Calculated results with some random noise added

bixbyite In2O3, F interstitial adjacent to a single H interstitial / approximate HSE06 (remark: F_i(+1) can rearrange into a lower defect; F_i can rearrange into a lower defect) / binding energy (positive if they attract) (Fermi level at the host's own trapped hole's level) -0.18 eV